A fitted model's guesses for real and hypothetical materials.

Compound, Symmetry, Method, Estimated least direct gap slope with log volume [eV]
Sb5Si11, P-1, ML-r2SCAN, 1.90